These calculated values have been blurred a little, so none is exact.

Estimated ΔE_seg per defect for the Co Σ27(115) GB with C segregated to the small-volume substitutional site (approximate r²SCAN): -0.38 eV.
With exchange and correlation described by approximate r2SCAN (Ansatz, on a learned potential's structure, mesh ang: 24), the ΔE_seg per defect for the Mo Σ5(310) grain boundary with substitutional O at the tight site is -2.0 eV.
Based on approximate LDA (VASP, on a learned potential's structure, grain ang: 12, mesh ang: 21), the ΔE_seg per defect for a Σ17(223) grain boundary in Ir with H in hole 2 and C in hole 3 and N for its roomy atom and P for its tight atom is estimated at -1.1 eV.
With exchange and correlation described by approximate LDA (VASP, on a learned potential's structure, mesh ang: 48), the ΔE_seg per defect for a Σ5(310) Mo grain boundary with C at both interstitial site 1 and the tight substitutional site is about -1.9 eV.
In approximate r2SCAN (VASP), the ΔE_seg per defect associated with a Σ11(113) boundary in Co with one N interstitial (site 1) per 2-fold supercell is -0.21 eV.
The ΔE_seg per defect obtained with approximate r2SCAN (Ansatz, on a learned potential's structure, mesh ang: 32) for a Σ = 19 (331) copper grain boundary, modeled in a supercell 2 times the base cell, with a substitutional sulfur solute on the expanded site is about -0.69 eV.
The approximate r2SCAN (Ansatz, relaxing) functional places the ΔE_seg per defect for the Σ3(111) GB in Rh with one vacancy at the large-volume site and one at the small-volume site, in a 4× supercell at 0.4 eV.
The approximate r²SCAN result for the ΔE_seg per defect of a Ru (11-23) grain boundary with interstitial S at sites 1 and 2, a vacancy at the loose site and substitutional C at the tight site is about -1.81 eV.
What does approximate r²SCAN give for the ΔE_seg per defect of the S-doped Mo Σ17(410) grain boundary (spacious substitutional site)? about -2.3 eV.
Based on approximate LDA (VASP, on a learned potential's structure), the ΔE_seg per defect for a Σ9(114) grain boundary in Cu with C in hole 1 and C in hole 2 is estimated at about -0.33 eV.
If approximate LDA (VASP, on a learned potential's structure, mesh ang: 32) is used for the S-doped Cu Σ19(331) grain boundary (large-volume substitutional site), the resulting ΔE_seg per defect is about -0.11 eV.
